Estimated by a model fitted to DFT

surrogate HSE06 predicts that a complex of Fe replacing a Sc atom and In substituting for Sc in cubic Sc2O3 (remark: shallow levels aren't counted) has a transition level above valence band (-1/-2) of 5.36 eV.

surrogate HSE06 predicts that one Si atom in place of a host O atom paired with the Fe-on-Ga substitution at nearest-neighbour distance in β-Ga2O3 (remark: shallow levels aren't counted) has a transition level above valence band (+1/0) of 2.63 eV.

ML-estimated HSE06 gives Ga on La's site next to Sn on La's site in hexagonal La2O3 (remark: shallow levels aren't counted) an energy of the +2/+1 transition above the valence band top of 0.45 eV.

estimated HSE06 predicts that the V_C-Na_i complex in diamond (C) (remark: shallow levels aren't counted) has a transition level above valence band (0/-1) of 2.44 eV.

estimated HSE06 gives one Fe atom in an interstitial position directly beside an extra N atom between lattice sites in theta-Al2O3 (remark: shallow levels aren't counted) a +3/+2 thermodynamic level (from VBM) of 0.82 eV.

ML-HSE06 predicts that Ga on Mo's site next to Hf on Mo's site in 2H-MoS2 (space group P63/mmc) (remark: shallow levels aren't counted) has a (0/-1) level measured from the valence band maximum of 0.13 eV.

ML-HSE06 gives the Ti_Al substitutional defect next to an interstitial Li atom in wurtzite AlN (remark: shallow levels aren't counted) a 0/-1 thermodynamic level (from VBM) of 5.52 eV.

surrogate HSE06 gives the nearest-neighbour pair of P occupying one O site and a single Cd atom replacing Hf in Hf0.5Zr0.5O2 in hafnia's polar orthorhombic form, with Hf and Zr in alternate (001) planes (remark: shallow levels aren't counted) a (+3/+1) level measured from the valence band maximum of 2.6 eV.

surrogate HSE06 gives one I atom in place of a host C atom directly beside the C interstitial in 4H-SiC (remark: shallow levels aren't counted) a +3/+1 ionization level above the VBM of 0.54 eV.

ML-estimated HSE06 gives In on Hf's site next to interstitial N in monoclinic HfO2 (space group P21/c) (remark: shallow levels aren't counted) a +1/0 level, VBM-referenced of 2.34 eV.

estimated HSE06 gives Hf at a site normally held by W adjacent to Al on the W sublattice in bulk 2H-WS2 (remark: shallow levels aren't counted) a position of the -2/-3 level above the VBM of 1.04 eV.

surrogate HSE06 gives a complex of copper on the gallium site and a manganese atom at an interstitial site in zinc-blende GaAs (remark: shallow levels aren't counted) a 0/-1 level relative to the VBM of 0.87 eV.

estimated HSE06 predicts that I on the O sublattice immediately neighbouring Al at a site normally held by Ge in quartz-type GeO2 (remark: shallow levels aren't counted) has a (+2/+1) level measured from the valence band maximum of 0.8 eV.

ML-HSE06 gives F on the O sublattice next to Be on the Zr sublattice in zircon, ZrSiO4 (remark: shallow levels aren't counted) a +1/0 thermodynamic level (from VBM) of 0.86 eV.

ML-HSE06 predicts that Hf on Si's site next to Te on N's site in β-Si3N4 (remark: shallow levels aren't counted) has a transition level above valence band (+2/+1) of 0.67 eV.

estimated HSE06 predicts that a complex of substitutional N on the Ge sublattice and a H_i interstitial in zinc-blende SiGe (an ordered alloy) (remark: shallow levels aren't counted) has a ε(0/-1) above the valence band maximum of 1.04 eV.

ML-estimated HSE06 predicts that the Hf_Al-Mn_i complex in rhombohedral LaAlO3 (remark: shallow levels aren't counted) has a ε(+3/+2) referenced to the valence band edge of 2.49 eV.

estimated HSE06 predicts that the Hf_Ga substitutional defect next to a vacancy left by a missing N atom in wurtzite GaN (space group P63mc) (remark: shallow levels aren't counted) has a location of ε(+1/0) above the valence band edge of 2.41 eV.

estimated HSE06 predicts that Se replacing an O atom beside a Sb atom occupying a Ce site in ceria (CeO2) (space group Fm-3m) (remark: shallow levels aren't counted) has a transition level above valence band (+1/-1) of 2.98 eV.

surrogate HSE06 gives As on O's site next to a vacancy of O in α-quartz SiO2 (remark: shallow levels aren't counted) a transition level above valence band (+3/+2) of 0.44 eV.

ML-estimated HSE06 gives substitutional As on the O site adjacent to one C atom in place of a host Mg atom in MgO (space group Fm-3m) (remark: shallow levels aren't counted) a thermodynamic charge transition level (+1/-1) from the valence band of 4.75 eV.

ML-predicted HSE06 predicts that Au on Si's site next to Zn on Si's site in c-Si (remark: shallow levels aren't counted) has a ε(-1/-2) above the valence band maximum of 1.11 eV.

ML-HSE06 gives substitutional Ti on the Al site paired with a single Ag atom replacing Al at nearest-neighbour distance in zinc-blende AlAs (remark: shallow levels aren't counted) a location of ε(0/-1) above the valence band edge of 0.83 eV.

ML-estimated HSE06 predicts that Nb on Si's site next to a vacancy of O in orthorhombic Si2N2O (remark: shallow levels aren't counted) has a transition level above valence band (+3/+1) of 0.5 eV.

estimated HSE06 gives Mg substituting for Ca paired with Na on the Ca sublattice at nearest-neighbour distance in fluorite CaF2 (remark: shallow levels aren't counted) an energy of the 0/-1 transition above the valence band top of 1.46 eV.

estimated HSE06 gives Si on O's site next to a vacancy of O in rutile SnO2 (remark: shallow levels aren't counted) a transition level for +2/+1 relative to the VBM of 1.76 eV.

estimated HSE06 predicts that Au on the Ge sublattice paired with the Bi_Ge substitutional defect at nearest-neighbour distance in diamond-cubic Ge (space group Fd-3m) (remark: shallow levels aren't counted) has a location of ε(0/-1) above the valence band edge of 0.39 eV.

estimated HSE06 gives the nearest-neighbour configuration of the Si-on-Zr substitution and interstitial Be in baddeleyite (ZrO2) (remark: shallow levels aren't counted) an energy of the -1/-2 transition above the valence band top of 5 eV.

ML-estimated HSE06 gives the Mg_Ga-Mn_i pair in zinc-blende GaSb (remark: shallow levels aren't counted) a thermodynamic charge transition level (+1/0) from the valence band of 0.34 eV.

ML-predicted HSE06 predicts that a complex of F at a N site and Ti replacing a B atom in hexagonal BN (remark: shallow levels aren't counted) has a ε(+1/0) referenced to the valence band edge of 3.59 eV.

ML-predicted HSE06 predicts that an interstitial N atom immediately neighbouring F at an interstitial site in ZnTe (space group F-43m) (remark: shallow levels aren't counted) has a transition level above valence band (-1/-2) of 0.96 eV.

estimated HSE06 gives substitutional N on the Se site directly beside one C atom in place of a host Se atom in zinc-blende ZnSe (remark: shallow levels aren't counted) a +1/-1 ionization level above the VBM of 0.69 eV.